Rough figures, taken from calculations and perturbed at random

monoclinic zirconia (P2_1/c, No. 14), C atom occupying an O lattice site complexed with a Hf atom occupying a Zr lattice site (C_{O}–Hf_{Zr}) | approximate hybrid DFT (HSE06) | ε(3+/1+) − Ev 3.01 eV